At the ML-r2SCAN with HSE06 band edges level, Nb on Zr's site in Hf7ZrO16 (P-1) (in the growth that favours it most) (remark: further charges may be stable) shows a formation energy with Fermi level in mid gap of 0.03 eV.
At the ML-r2SCAN+rVV10 with HSE06 band edges level, Se on Te's site in AgGaTeSe (Cc) (in the growth that favours it most) (remark: further charges may be stable) shows a formation energy with Fermi level in mid gap of 0.03 eV.
According to ML-r2SCAN with HSE06 band edges, a Re substitutional on Ta in orthorhombic strontium bismuth tantalum oxide (Cmc2_1) (optimal growth conditions for forming the defect) (remark: further charges may be stable) has a formation energy with Fermi level in mid gap of 0.38 eV.
According to an ML model of the study of a defect (r2SCAN, against HSE06's band edges), a Sb substitutional on Si in tetragonal cadmium silicon diarsenide (I-42d) (remark: further charges may be stable) has a defect's formation energy in mid-gap, under the growth that favours it of 0.85 eV.
At the ML model of the study of a defect (r2SCAN+rVV10, against HSE06's band edges, with one trapped carrier's self-interaction removed) level, a P substitutional on S in cubic ordered Hg0.25Zn0.75S (P-43m) (remark: further charges may be stable) shows a defect's formation energy in mid-gap, under the growth that favours it of 1.44 eV.
At the ML model of the study of a defect (r2SCAN+rVV10, against HSE06's band edges) level, interstitial H in orthorhombic Bi2YCs3 (Ibam) (remark: further charges may be stable) shows a defect's formation energy in mid-gap, under the growth that favours it of 0.75 eV.
At the ML model of the study of a defect (r2SCAN, against HSE06's band edges) level, interstitial H in Cu3CeTeBr3 (P21) (remark: further charges may be stable) shows a defect's formation energy in mid-gap, under the growth that favours it of 1.24 eV.
According to ML-r2SCAN with HSE06 band edges, antisite Sb on the Na sublattice in monoclinic Na5SbO5 (C2/c) (optimal growth conditions for forming the defect) (remark: further charges may be stable) has a formation energy with Fermi level in mid gap of 1.04 eV.
At the ML model of the study of a defect (r2SCAN, against HSE06's band edges, with one trapped carrier's self-interaction removed) level, O on S's site in CdZn3S4 (I-42m) (remark: further charges may be stable) shows a defect's formation energy in mid-gap, under the growth that favours it of 0.59 eV.
According to ML-r2SCAN with HSE06 band edges, a native O interstitial in monoclinic Er4La6O15 (P2_1/c) (optimal growth conditions for forming the defect) (remark: further charges may be stable) has a formation energy with Fermi level in mid gap of -0.49 eV.
At the ML-r2SCAN+rVV10 with HSE06 band edges level, Si on O's site in CsTmSiO4 (P212121) (in the growth that favours it most) (remark: further charges may be stable) shows a formation energy with Fermi level in mid gap of 4.13 eV.
According to an ML model of the study of a defect (r2SCAN, against HSE06's band edges), a Li substitutional on In in cubic ordered In0.75Al0.25P (P-43m) (remark: further charges may be stable) has a defect's formation energy in mid-gap, under the growth that favours it of 1.59 eV.
According to ML-r2SCAN with HSE06 band edges, Ba vacancy in Ba6SnO8 (Fm-3m) (in the growth that favours it most) (remark: further charges may be stable) has a formation energy with Fermi level in mid gap of 0.99 eV.
At the ML-r2SCAN with HSE06 band edges level, antisite Ge on the Te sublattice in orthorhombic Ag2GeTeS2 (Cmc2_1) (optimal growth conditions for forming the defect) (remark: further charges may be stable) shows a formation energy with Fermi level in mid gap of 1.03 eV.
At the ML model of the study of a defect (r2SCAN, against HSE06's band edges, with one trapped carrier's self-interaction removed) level, a Sc substitutional on Hf in orthorhombic HfCa2O4 (Pbam) (remark: further charges may be stable) shows a defect's formation energy in mid-gap, under the growth that favours it of -0.21 eV.
At the ML-r2SCAN with HSE06 band edges level, a native N interstitial in monoclinic BaGe7N10 (Pc) (optimal growth conditions for forming the defect) (remark: further charges may be stable) shows a formation energy with Fermi level in mid gap of 3.75 eV.
According to ML-r2SCAN with HSE06 band edges, an O monovacancy in orthorhombic H4N2SO2 (Fdd2) (optimal growth conditions for forming the defect) (remark: further charges may be stable) has a formation energy with Fermi level in mid gap of 0.98 eV.
According to an ML model of the study of a defect (r2SCAN, against HSE06's band edges), a Cu substitutional on Ti in tetragonal barium metatitanate (P4mm) (remark: further charges may be stable) has a defect's formation energy in mid-gap, under the growth that favours it of 0.22 eV.
At the ML-r2SCAN+rVV10 with HSE06 band edges level, N on As's site in In8As7P (F-43m) (in the growth that favours it most) (remark: further charges may be stable) shows a formation energy with Fermi level in mid gap of 1.81 eV.
At the ML-r2SCAN with HSE06 band edges level, interstitial Ga in monoclinic Zn3CaO4 (Cm) (optimal growth conditions for forming the defect) (remark: further charges may be stable) shows a formation energy with Fermi level in mid gap of -0.30 eV.
According to ML-r2SCAN with HSE06 band edges, Pt on Hg's site in Hg2Sn17 (Fd-3m) (in the growth that favours it most) (remark: further charges may be stable) has a formation energy with Fermi level in mid gap of 1.45 eV.
According to ML-r2SCAN with HSE06 band edges, Se vacancy in HgBe2Se3 (Fdd2) (in the growth that favours it most) (remark: further charges may be stable) has a formation energy with Fermi level in mid gap of 1.72 eV.
According to ML-r2SCAN+rVV10 with HSE06 band edges, a Te monovacancy in cubic ordered CdTe0.875Se0.125 (F-43m) (optimal growth conditions for forming the defect) (remark: further charges may be stable) has a formation energy with Fermi level in mid gap of 1.56 eV.
At the ML model of the study of a defect (r2SCAN, against HSE06's band edges) level, interstitial Fe in cubic In3BP4 (P-43m) (remark: further charges may be stable) shows a defect's formation energy in mid-gap, under the growth that favours it of 2.46 eV.